A fitted model's guesses for materials that may not exist

According to ML-r²SCAN, Cs4B6Se11 (space group F23) (temperature: 300) has a mean lattice thermal conductivity with one isotope of each element at 300 K by the Boltzmann equation in r2SCAN of 0.247 W/(m K).
At the ML-r²SCAN level, Li2GaScSe4 (space group Imma) (at 300 K) shows an isotopically pure lattice thermal conductivity of 1.91 W/(m K).
According to ML-r2SCAN+D4, trigonal PtSeO (space group P3m1, #156) has a mean lattice thermal conductivity with one isotope of each element at 300 K by the Boltzmann equation in r2SCAN of 58 W/(m K).
According to ML-r²SCAN, HfGeBr4Cl2 (space group P2) has a mean lattice thermal conductivity with one isotope of each element at 300 K by the Boltzmann equation in r2SCAN of 0.51 W/(m K).
At the ML-r²SCAN level, triclinic C10H9ClN2O (space group P-1, #2) (T = 300 K) shows an isotopically pure lattice thermal conductivity of 1.64 W/(m K).
According to ML-r²SCAN, KCdH3 (space group P63/mmc) (temperature: 300) has a mean lattice thermal conductivity with one isotope of each element at 300 K by the Boltzmann equation in r2SCAN of 2.88 W/(m K).
According to ML-r2SCAN+rVV10, triclinic CuTiO5Se (space group P-1, #2) (T = 300 K) has an isotopically pure lattice thermal conductivity of 4.2 W/(m K).
At the ML-r²SCAN level, monoclinic YSr2F7 (space group P2_1/c, #14) (T = 300 K) shows an isotopically pure lattice thermal conductivity of 2.01 W/(m K).
At the ML-r²SCAN level, Na2BiSbSe4 (space group P21/m) (at 300 K) shows an isotopically pure lattice thermal conductivity of 0.98 W/(m K).
According to ML-r2SCAN+rVV10, trigonal InCdTe3As2 (space group P-3, #147) (temperature: 300) has a mean lattice thermal conductivity with one isotope of each element at 300 K by the Boltzmann equation in r2SCAN of 1.12 W/(m K).
At the ML-r2SCAN+U level, triclinic GaVAs2O8F2 (space group P-1, #2) (T = 300 K) shows an isotopically pure lattice thermal conductivity of 5.3 W/(m K).
At the ML-r²SCAN level, hexagonal Ca23HgSb8B8O24 (space group P-6m2, #187) (T = 300 K) shows an isotopically pure lattice thermal conductivity of 2.00 W/(m K).